Machine-learning estimates (not calculations):

| crystal | theory | specific interface energy γi [J/m^2] |
|---|---|---|
| ZrSi on GaSb(110) | ML-DFT (r2SCAN) | 0.9 |
| TiAl2/Si (110) | ML-DFT (r2SCAN) | 0.9 |
| NbNi3/ZnS (001) | ML-DFT (r2SCAN) | 1.1 |
| Zr5Ge3/AlGaN2 (000-1) | ML-DFT (r2SCAN) | 0.8 |